A fitted model's guesses for materials that may not exist.

We ran ML-DFT (r2SCAN) on TaGa on amorphous HfO2 with 7 O/nm² between them (remark: a learned potential made the glass) and found that its unrelaxed work of adhesion is 2.8 J/m^2.

We ran ML-DFT (r2SCAN) on a neutral vacant nitrogen site in C8H6Cd2I4N4 in P2_1/c, #14 (N-rich conditions) and found that its energy of formation is 2.1 eV.

When Sc6RuN4(001) in I4/mmm, #139 is calculated with ML-DFT (r2SCAN), the work function Φ is 2.6 eV.

When the PtSc/amorphous Al2O3 interface, with 4.5 interfacial O atoms per nm² is calculated with ML-DFT (r2SCAN) (remark: a learned potential made the glass; this method failed a lab check), the EWF is 4.1 eV.

We ran ML-HSE06 with spin-orbit coupling on Sr2Ca14TiAs7P8 in P2_1/c, #14 and found that its predicted band gap is 0.7 eV.

We ran ML-DFT (r2SCAN) on the CaIn/amorphous ZrO2 interface, with 2 interfacial O atoms per nm² (remark: a learned potential made the glass) and found that its unrelaxed work of adhesion is 3.1 J/m^2.

We ran ML-r2SCAN+rVV10 with HSE06 band edges on a LuIr2(111)/AlNbO4(001) stack (remark: this method failed a lab check) and found that its n-type Schottky barrier is 0.6 eV.

When LaYO3/BaTiO3 on PrScO3(001) is calculated with an ML model of a dielectric-dependent hybrid + spin-orbit coupling (remark: this method failed a lab check), the valence band discontinuity ΔE_v (positive if higher in LaYO3) is -0.4 eV.

We ran ML-DFT (r2SCAN) on MoNi4Pd3(111) in I4/mmm, #139 and found that its surface energy is 2.1 J/m^2.

We ran ML-DFT (r2SCAN) on P2Se5 in P2_1/c, #14 and found that its bulk modulus K is 9 GPa.

When a Ni3Sn4(100)/AlAs(110) stack is calculated with ML-r2SCAN+rVV10 with HSE06 band edges (remark: this method failed a lab check), the n-type Schottky barrier is 1.0 eV.

When RuGa2(001) on LaMg(100) is calculated with ML-r2SCAN+rVV10 (remark: this method failed a lab check), the work of separation W_sep is 2.7 J/m^2.